Estimated by a model fitted to DFT

According to surrogate HSE06, the arsenic-lithium pair (As_O–Li_i) in monoclinic hafnium dioxide has a pairing energy (neutral pair from neutral constituents, energy cost of separating the pair) of 3.57 eV. According to surrogate HSE06, the arsenic-tellurium pair (As_Si–Te_Si) in 4H-silicon carbide has a pairing energy (EF at the VBM, energy cost of separating the pair) of -0.92 eV.